README: all listed values are machine-learned estimates of what the stated method would give and should not be cited as calculations or measurements. Some random noise has been added.

In the case of barium on the silicon site paired with interstitial hafnium (Ba(Si)–Hf(i)) in zinc-blende SiGe (F-43m, alloy with ordered site occupancy), the binding energy of the complex (neutral pair from neutral constituents, > 0 is attractive) from estimated HSE06 is 3.2 eV.
Method: estimated HSE06; property: association energy (neutral pair from neutral constituents, energy cost of separating the pair); structure: copper at an interstitial site complexed with magnesium at the germanium position (Cu_{i}–Mg_{Ge}) in zinc-blende Si0.5Ge0.5 (ordered alloy phase); value: 1.8 eV.
The binding energy Eb (neutral pair from neutral constituents, energy released on pairing) that estimated HSE06 assigns to a B-on-Ge substitution adjacent to a vanadium interstitial defect in zincblende SiGe (F4̄3m, cubic, ordered alloy) is about 1.52 eV.
The estimated HSE06 value of the interstitial binding energy (relative to the existing neutral cluster and a distant neutral interstitial, positive if bound) for the complex formed when one Ti atom in an interstitial position joins the Ga3V cluster in germanium is about 2.7 eV.
Modelling a copper–scandium defect pair (Cu_Ge–Scᵢ) in zinc blende SiGe (chemically ordered alloy) with estimated HSE06, one finds that the complex binding energy (energy cost of separating the pair) for neutral pair from neutral constituents is 2.9 eV.
For a cobalt interstitial complexed with a manganese interstitial in zincblende SiGe (modeled as an ordered alloy), estimated HSE06 gives the binding energy (positive if they attract) (between neutral defects) as 1.4 eV.
For a complex of Al at an interstitial site and Pd at an interstitial site in zinc-blende Si0.5Ge0.5 (F-43m, No. 216, ordered mixed crystal), the binding energy for neutral pair from neutral constituents (positive if bound) at the estimated HSE06 level of theory is 1.2 eV.
Going by estimated HSE06, the overall cluster binding energy (all species neutral, positive when more stable than the fully separated parts) for a complex of one vacancy and two Be and two Ge on adjoining lattice sites in diamond cubic Si (Fd-3m) should be 3.9 eV.
The pairing energy (positive means attraction) for neutral pair from neutral constituents obtained with estimated HSE06 for the C–W complex (C(Si)–W(Ge)) in zinc-blende Si0.5Ge0.5 (an ordered alloy) is about 0.8 eV.
With the estimated HSE06 functional, the complex binding energy (neutral pair from neutral constituents, isolated defects minus complex) for interstitial sulfur neighboring interstitial palladium in α-Ge works out to 0.97 eV.
Using estimated HSE06, we find that the binding energy of the complex for neutral pair from neutral constituents (positive = bound) for the strontium-palladium pair (Sr_Ge–Pd_Ge) in zinc-blende Si0.5Ge0.5 (ordered alloy) is 1.02 eV.
In this work, the binding energy (positive if they attract) (between neutral defects) for H in an interstitial position paired with substitutional Mn on the Si site in zinc-blende SiGe (ordered alloy structure) at the estimated HSE06 level is 2.3 eV.
If estimated HSE06 is used for an interstitial Zn atom trapped by a single SV defect in elemental silicon-I (remark: all defects neutral), the resulting interstitial-to-cluster binding energy is 4.89 eV.
Our estimated HSE06 estimate of the interstitial binding energy (relative to the existing neutral cluster and a distant neutral interstitial, positive if bound) for the Ru interstitial bound to a vacant site bordered by one C in substitutional positions in diamond-cubic Ge (Fd-3m) is 4.3 eV.
Q: What is the estimated HSE06 binding energy (positive if they attract) (between neutral defects) for Zr on a lattice site next to an interstitial O atom (Zr_Ge–O_i) in α-germanium? A: about 2.1 eV.
